Estimates for ideal, clean interfaces

IrGe(101)/calcium oxide (100) interface by ML-predicted r²SCAN+rVV10 (remark: this method failed a lab check: work of separation) → work of separation 0.95 J/m²